Machine-learning estimates, not calculations

Task: estimate the surrogate r2SCAN+rVV10 result for Fd-3m YPt2(111) on P6322 Ni3N(0001).
Answer: work of separation (WoS) 3.87 J/m^2

Q: What does surrogate r2SCAN+rVV10 give for Ce(111) deposited on W2C(111) (remark: this method has passed no lab check, and failed one on pairs that react)?
A: The interfacial cleavage energy is 3.69 J/m^2.

Q: What does surrogate r2SCAN+rVV10 give for PbF2(110) with a CaCl2(110) overlayer?
A: The work of separation (WoS) is 0.52 J/m^2.

Q: What does surrogate r2SCAN+rVV10 give for SrTiO3(100) with an AgAuF4(100) overlayer?
A: The work of separation (WoS) is 1.04 J/m^2.

Q: What does surrogate r2SCAN+rVV10 give for NiBr2(0001) with a rhombohedral InSe(0001) overlayer?
A: The work of separation (WoS) is 0.2 J/m^2.

Task: estimate the surrogate r2SCAN+rVV10 result for Sr(001) deposited on rutile-structured GeO2(100) (remark: this method failed a lab check: a work of adhesion's change between two substrates).
Answer: interfacial cleavage energy 2.41 J/m^2

Q: What does surrogate r2SCAN+rVV10 give for BaCu2Se2(101) with an YB4(100) overlayer (remark: this method failed a lab check: work of separation)?
A: The work of separation (WoS) is 2.26 J/m^2.

Task: estimate the surrogate r2SCAN+rVV10 result for Cu(001) deposited on Mo2N(101) (remark: this method has passed no lab check, and failed one on pairs that react).
Answer: interfacial cleavage energy 3.07 J/m^2

Q: What does surrogate r2SCAN+rVV10 give for TmTl(110) with a HfMo2(111) overlayer?
A: The work of separation (WoS) is 3.31 J/m^2.

Task: estimate the surrogate r2SCAN+rVV10 result for TmMg(100) with an Ir2P(111) overlayer.
Answer: work of separation (WoS) 4 J/m^2

Q: What does surrogate r2SCAN+rVV10 give for YMg(100) with an YB12(100) overlayer?
A: The work of separation (WoS) is 3.73 J/m^2.

Task: estimate the surrogate r2SCAN+rVV10 result for R-3m SrSn2As2(0001) on Cmc21 Ag5SbS4(110) (remark: this method failed a lab check: work of separation).
Answer: work of separation (WoS) 0.45 J/m^2

Task: estimate the surrogate r2SCAN+rVV10 result for VB(010) with a Cr2AlC(10-10) overlayer.
Answer: work of separation (WoS) 4.11 J/m^2

Task: estimate the surrogate r2SCAN+rVV10 result for Cu(001) deposited on GaN(11−20) (remark: this method failed its lab check).
Answer: interfacial cleavage energy 1.87 J/m^2

Q: What does surrogate r2SCAN+rVV10 give for P63/mmc Hf(10-11) on Pm-3m ScPd3(111)?
A: The work of separation (WoS) is 3.9 J/m^2.

Task: estimate the surrogate r2SCAN+rVV10 result for YN(100) with a Rb2PtC2(10-10) overlayer.
Answer: work of separation (WoS) 0.24 J/m^2

Task: estimate the surrogate r2SCAN+rVV10 result for ZnIn2Te4(100) with a LiI(100) overlayer.
Answer: work of separation (WoS) 0.2 J/m^2

Task: estimate the surrogate r2SCAN+rVV10 result for P-3m1 MgBr2(0001) on P63/mmc CuScO2(10-10).
Answer: work of separation (WoS) 0.25 J/m^2

Q: What does surrogate r2SCAN+rVV10 give for Cu2WS4(001) with a SrTiN2(001) overlayer?
A: The work of separation (WoS) is 0.66 J/m^2.

Task: estimate the surrogate r2SCAN+rVV10 result for PtGe(001) with a Ti3B4(001) overlayer.
Answer: work of separation (WoS) 3.53 J/m^2

Task: estimate the surrogate r2SCAN+rVV10 result for ZnO(0001)A with a Sn(110) overlayer (remark: this method failed a lab check: work of separation).
Answer: work of separation (WoS) 1.81 J/m^2

Q: What does surrogate r2SCAN+rVV10 give for R-3m SrCN2(01-12) on F-43m ScAuSn(110)?
A: The work of separation (WoS) is 0.98 J/m^2.

Task: estimate the surrogate r2SCAN+rVV10 result for Sn(110) with a MoSi2(101) overlayer.
Answer: work of separation (WoS) 2.15 J/m^2

Task: estimate the surrogate r2SCAN+rVV10 result for P-3m1 Sb2Te(0001) on P-3m1 MgBr2(0001) (remark: this method failed a lab check: work of separation).
Answer: work of separation (WoS) 0.18 J/m^2